Output of a DFT surrogate for possibly hypothetical materials (not simulated directly):

[ML-DFT-r2SCAN] benitoite-type BaTiGe3O9, at 300 K: kL (no isotope scattering) = 2.21 W m-1 K-1
[ML-DFT-r2SCAN] Ba2LaAlO5 [P-1], at 300 K: kL (no isotope scattering) = 1.27 W m-1 K-1
[ML-DFT-r2SCAN] SrIn2O4 [Cmcm], at 300 K: kL (no isotope scattering) = 7.6 W m-1 K-1
[ML-r2SCAN+rVV10] CaHg2ZnTe4 [I-4]: isotropic average of the lattice thermal conductivity tensor at 300 K without isotopic disorder (phonon Boltzmann equation, r2SCAN meta-GGA) = 0.38 W m-1 K-1
[ML-DFT-r2SCAN] InBiH24C30O12 [R3c]: isotropic average of the lattice thermal conductivity tensor at 300 K without isotopic disorder (phonon Boltzmann equation, r2SCAN meta-GGA) = 1.00 W m-1 K-1
[ML-DFT-r2SCAN] BaBi2S4 [C2/c]: isotropic average of the lattice thermal conductivity tensor at 300 K without isotopic disorder (phonon Boltzmann equation, r2SCAN meta-GGA) = 0.98 W m-1 K-1
[ML-DFT-r2SCAN] Sr3La4Nd2Hf3O18 [P-1], at 300 K: kL (no isotope scattering) = 2.25 W m-1 K-1
[ML-r2SCAN+rVV10] LiAuSe [Cmcm], at 300 K: kL (no isotope scattering) = 1.89 W m-1 K-1
[ML-r2SCAN+rVV10] PmCuOSe [P4/nmm], at 300 K: kL (no isotope scattering) = 2.28 W m-1 K-1
[ML-r2SCAN+rVV10] BaAs [R3], at 300 K: kL (no isotope scattering) = 1.56 W m-1 K-1
[ML-DFT-r2SCAN] RbTaO3 [Pm-3m], temperature: 300: isotropic average of the lattice thermal conductivity tensor at 300 K without isotopic disorder (phonon Boltzmann equation, r2SCAN meta-GGA) = 9.2 W m-1 K-1
[ML-DFT-r2SCAN] Ba4MgGe2N6 [Fddd], at 300 K: kL (no isotope scattering) = 1.95 W m-1 K-1
[ML-r2SCAN+rVV10] Pt2SiS2 [Pbcn]: isotropic average of the lattice thermal conductivity tensor at 300 K without isotopic disorder (phonon Boltzmann equation, r2SCAN meta-GGA) = 21.5 W m-1 K-1
[ML-DFT-r2SCAN] ScIn3P4 [P63mc], temperature: 300: isotropic average of the lattice thermal conductivity tensor at 300 K without isotopic disorder (phonon Boltzmann equation, r2SCAN meta-GGA) = 18.1 W m-1 K-1
[ML-DFT-r2SCAN] Ba2TiSiP4 [I-42d], at 300 K: kL (no isotope scattering) = 2.89 W m-1 K-1
[ML-r2SCAN+rVV10] SrLaAsSe [R3m], temperature: 300: isotropic average of the lattice thermal conductivity tensor at 300 K without isotopic disorder (phonon Boltzmann equation, r2SCAN meta-GGA) = 7.9 W m-1 K-1
[ML-DFT-r2SCAN] Ga2GeSe [I-42d], at 300 K: kL (no isotope scattering) = 9.9 W m-1 K-1
[ML-DFT-r2SCAN] Li2TiS3 [C2/c], at 300 K: kL (no isotope scattering) = 2.17 W m-1 K-1
[ML-DFT-r2SCAN] Ca6Ta3Ga2WN13 [Pm], temperature: 300: isotropic average of the lattice thermal conductivity tensor at 300 K without isotopic disorder (phonon Boltzmann equation, r2SCAN meta-GGA) = 5.6 W m-1 K-1
[ML-DFT-r2SCAN] KBa2BiO5 [Immm], at 300 K: kL (no isotope scattering) = 1.60 W m-1 K-1
[ML-DFT-r2SCAN] RbAuH2 [I4/mcm], at 300 K: kL (no isotope scattering) = 1.47 W m-1 K-1
[ML-r2SCAN+rVV10] RbTlAt4 [I4mm], temperature: 300: isotropic average of the lattice thermal conductivity tensor at 300 K without isotopic disorder (phonon Boltzmann equation, r2SCAN meta-GGA) = 0.240 W m-1 K-1
[ML-DFT-r2SCAN] BaZnF6 [R-3m], at 300 K: kL (no isotope scattering) = 1.80 W m-1 K-1
[ML-DFT-r2SCAN] Cs3AcV2O8 [P-3m1], at 300 K: kL (no isotope scattering) = 0.73 W m-1 K-1
[ML-r2SCAN+rVV10] BSe [R-3m], temperature: 300: isotropic average of the lattice thermal conductivity tensor at 300 K without isotopic disorder (phonon Boltzmann equation, r2SCAN meta-GGA) = 125 W m-1 K-1
[ML-DFT-r2SCAN] In2Fe2Cu4Si2Te4Se9 [C2/m]: isotropic average of the lattice thermal conductivity tensor at 300 K without isotopic disorder (phonon Boltzmann equation, r2SCAN meta-GGA) = 1.71 W m-1 K-1
[ML-DFT-r2SCAN] K2LiGaAs2 [Cmce], at 300 K: kL (no isotope scattering) = 2.49 W m-1 K-1
[ML-DFT-r2SCAN] SrVO3Br [Pnma], at 300 K: kL (no isotope scattering) = 2.05 W m-1 K-1
[ML-DFT-r2SCAN] Au2CuAsSe4 [C2]: isotropic average of the lattice thermal conductivity tensor at 300 K without isotopic disorder (phonon Boltzmann equation, r2SCAN meta-GGA) = 1.32 W m-1 K-1
[ML-DFT-r2SCAN] Fr2LiAl3F12 [R-3m], at 300 K: kL (no isotope scattering) = 1.81 W m-1 K-1
[ML-r2SCAN+rVV10] Ba2FeS3 [Pnma], at 300 K: kL (no isotope scattering) = 2.54 W m-1 K-1
[ML-DFT-r2SCAN] CuInSeS [I212121], at 300 K: kL (no isotope scattering) = 6.3 W m-1 K-1